| crystal | symmetry | system | method | remark | result |
|---|---|---|---|---|---|
| Al2Te5 | C2/c, no. 15 | - | ML-HSE | - | high-frequency dielectric constant 9.6 |
| CuTe2PdRh6S9 | P-1, no. 2 | native tellurium interstitial (Te_i) | ML-DD-RSH-CAM | further charges may be stable | acceptor level (0/1−) above Ev 0.68 eV |
| Cu3MoTa6V2 | Cccm, no. 66 | - | ML-r²SCAN | - | shear elastic modulus 63 GPa |
| Ni5Co4Fe4 | I4/m, no. 87 | - | ML-r²SCAN | - | enthalpy of formation -0.06 eV per atom |
| MoKP2O7 | P21/c, no. 14 | native oxygen interstitial (O_i), in the growth that favours it most | ML-r2SCAN with HSE06 band edges | further charges may be stable | defect formation energy with EF halfway between the VBM and CBM 2.23 eV |
| Cd2P6O17 | P21/c, no. 14 | native oxygen interstitial (O_i) | an ML model of the study of a defect (r2SCAN, against HSE06's band edges) | further charges may be stable | defect formation energy E_f (EF at midgap, most favorable chemical potentials) 2.08 eV |
| Zn0.4375Cd0.5625Se/Hg0.3125Cd0.0625Mg0.625S0.3125Se0.6875 on Zn0.625Cd0.375Se(001) | - | - | ML-HSE06 + SOC | this method failed a lab check | valence band lineup (Zn0.4375Cd0.5625Se measured from Hg0.3125Cd0.0625Mg0.625S0.3125Se0.6875) 0.35 eV |
| amorphous SiAsTeSe (atomic ratio Si:As:Te:Se = 6:43:44:7) | - | - | ML-r2SCAN+D3 | a learned potential made the glass | ΔEf 0.08 eV per atom |